* RhAsS (space group P2_13): ML-r2SCAN ε_inf 16.9
* Mn3Si2Sb6Se6S12 (space group P-1): ML-r²SCAN+rVV10 heat of formation -0.57 eV/atom
* AlP0.0625Sb0.9375/In0.75Al0.25As0.5Sb0.5 on AlAs0.25Sb0.75(110): ML-HSE06 with spin–orbit coupling (remark: this method failed a lab check) barrier height for holes going from the first layer to the second layer -0.18 eV
* K (110) coating on La-terminated La2SiO5 (010): ML-r²SCAN+rVV10 with HSE06 band edges Φ_Bn 1.26 eV